According to ML-r²SCAN+rVV10, Cu2BeI4 (I-42m) has a mh of 1.3 m_e.

At the ML-DFT (r2SCAN) level, Se(TeO3)2 (P21/c) shows a mh of 1.5 m_e.

At the ML-r²SCAN+rVV10 level, TlBa2BiS5 (Cmc21) shows a mh of 0.9 m_e.

At the ML-r²SCAN+rVV10 level, RbTlSnSe2S (P-1) shows a mh of 1.4 m_e.

According to ML-DFT (r2SCAN), Pb3ZrS2F6 (P-3m1) has a mh of 1.1 m_e.

At the ML-r²SCAN+U level, Ca2Cr3O8 (P-1) shows a mh of 4 m_e.

At the ML-r²SCAN+rVV10 level, C7H7BrO (P21) shows a mh of 6 m_e.

At the ML-DFT (r2SCAN) level, Lu3Cr2B3O15 (P2/c) shows a mh of 7 m_e.